Machine-learning estimates, not calculations

formula & theory & remark & interfacial work of separation [J/m2] \\
\hline
AuZn (111) (Pm-3m) on silver (111) (Fm-3m) & ML-predicted r²SCAN+rVV10 & - & 2.1 \\
P6/mmm MgB2(0001) on C2/m TaSb2(001) & ML-predicted r²SCAN+rVV10 & - & 4.4 \\
trinickel silicide (110) (Pm-3m) on BaMg2Sb2 (0001) (P-3m1) & ML-predicted r²SCAN+rVV10 & this method failed a lab check: work of separation & 2.4 \\
scandium trialuminide (111) (Pm-3m) on chromium monoboride (021) (Cmcm) & ML-predicted r²SCAN+rVV10 & - & 4.6 \\
gadolinium tantalate (010) (P2/c) on ThCu2P2 (0001) (P-3m1) & ML-predicted r²SCAN+rVV10 & - & 0.7 \\
erbium arsenide (100) (Fm-3m) on barium sulfide (100) (Fm-3m) & ML-predicted r²SCAN+rVV10 & this method failed a lab check: work of separation & 0.5 \\
cobalt (111) (Fm-3m) on copper gallium telluride (110) (I-42d) & ML-predicted r²SCAN+rVV10 & this method failed a lab check: work of separation & 1.7 \\
osmium (0001)/silica (111) (α-cristobalite structure) interface & ML-predicted r²SCAN+rVV10 & this method failed a lab check: a work of adhesion's change between two substrates & 0.9 \\
platinum manganese (110) (P4/mmm) on YMg (111) (Pm-3m) & ML-predicted r²SCAN+rVV10 & - & 3 \\
potassium (110)/vanadium carbide (110) (rock salt structure) interface & ML-predicted r²SCAN+rVV10 & this method has passed no lab check, and failed one on pairs that react & 1.3 \\
MgAu (110) (Pm-3m) on iridium oxide (110) (P4_2/mnm) & ML-predicted r²SCAN+rVV10 & - & 2.8 \\
Nb3Au (100) (Pm-3n) on V6Si5 (010) (Ibam) & ML-predicted r²SCAN+rVV10 & - & 4.9 \\
Cr(110) on Zr-ended SrZrO3(010) (orthorhombic perovskite structure) & ML-predicted r²SCAN+rVV10 & this method failed a lab check: a work of adhesion's change between two substrates & 1.7 \\
P63/mcm Y5Ge3(0001) on P63/mmc MnTe(0001) & ML-predicted r²SCAN+rVV10 & this method failed a lab check: work of separation & 1.7 \\
Ti6Ge5 (010) (Ibam) on AsS2 (100) (P2_1) & ML-predicted r²SCAN+rVV10 & this method failed a lab check: work of separation & 3 \\
Ag2ZnSiO4 (010) (Pc) on silver indium selenide (110) (I-42d) & ML-predicted r²SCAN+rVV10 & - & 0.7 \\